# Estimates from a network trained on simulations for real and hypothetical materials (not first-principles results)

ML-r2SCAN meta-GGA predicts that LiMn₂Ga (space group P4/mmm) (remark: probably metallic, and in good metals electrons carry most of the heat) has an amorphous limit of the lattice thermal conductivity of 1.0 W/(m K).
ML-r2SCAN meta-GGA gives MoOsIr2 (space group P2/m) (remark: probably metallic, and in good metals electrons carry most of the heat) an amorphous limit of the lattice thermal conductivity of 1.2 W/(m K).
ML-r2SCAN meta-GGA predicts that CdSeP (space group I2₁2₁2₁) has an amorphous limit of the lattice thermal conductivity of 0.47 W/(m K).
ML-r2SCAN meta-GGA predicts that Y₄VCrIr₄ (space group I4/mmm) (remark: probably metallic, and in good metals electrons carry most of the heat) has an amorphous limit of the lattice thermal conductivity of 0.65 W/(m K).
ML-r2SCAN meta-GGA predicts that AlMgCuAg (space group F4̄3m) (remark: probably metallic, and in good metals electrons carry most of the heat) has an amorphous limit of the lattice thermal conductivity of 0.9 W/(m K).
ML-r2SCAN meta-GGA predicts that Sn₆RhPd (space group P4/mmm) (remark: probably metallic, and in good metals electrons carry most of the heat) has an amorphous limit of the lattice thermal conductivity of 0.48 W/(m K).
ML-r2SCAN meta-GGA predicts that Sr₅Sc₆In₁₀Co₁₀Sn₄ (space group I4mm) (remark: probably metallic, and in good metals electrons carry most of the heat) has an amorphous limit of the lattice thermal conductivity of 0.64 W/(m K).
ML-r2SCAN meta-GGA gives Sr₂PdZn₂ (space group Amm2) (remark: probably metallic, and in good metals electrons carry most of the heat) an amorphous limit of the lattice thermal conductivity of 0.43 W/(m K).
ML-r2SCAN+U predicts that CuCoTeO₆ (space group P2₁3) has an amorphous limit of the lattice thermal conductivity of 1.7 W/(m K).
ML-r2SCAN meta-GGA gives Sb2Fe2I (space group P63/mmc) (remark: probably metallic, and in good metals electrons carry most of the heat) an amorphous limit of the lattice thermal conductivity of 0.43 W/(m K).
ML-r2SCAN+rVV10 gives O6H6N4S2 (space group P21/c) an amorphous limit of the lattice thermal conductivity of 1.2 W/(m K).
ML-r2SCAN meta-GGA predicts that Y₆MgSe₈ (space group Fm3̄m) (remark: probably metallic, and in good metals electrons carry most of the heat) has an amorphous limit of the lattice thermal conductivity of 0.70 W/(m K).